Estimates for ideal, clean interfaces

SrNbO3(010)/MgB4(001) stack
functional: ML-r2SCAN+rVV10
remark: this method failed a lab check: work of separation
work of separation: 2.25 J m⁻²

TiW(100) [bcc (100)]/CoSi2(111) stack
functional: ML-r2SCAN+rVV10
work of separation: 4.31 J m⁻²

FeCo(110)/Sr3Sn2O7(100) stack
functional: ML-r2SCAN+rVV10
remark: this method failed a lab check: work of separation
work of separation: 0.74 J m⁻²

WC(10-11)/CuGaSe2(110) stack
functional: ML-r2SCAN+rVV10
remark: this method failed a lab check: work of separation
work of separation: 2.17 J m⁻²

WB2(0001)/Ir2P(100) stack
functional: ML-r2SCAN+rVV10
work of separation: 6.81 J m⁻²

P42/mnm MoO2(100) on C2/m TaSb2(10-1)
functional: ML-r2SCAN+rVV10
work of separation: 0.56 J m⁻²

Ba3As2O8(0001)/SnO2(101) stack
functional: ML-r2SCAN+rVV10
work of separation: 0.61 J m⁻²

CdAs2(100)/BaH2(001) stack
functional: ML-r2SCAN+rVV10
work of separation: 0.94 J m⁻²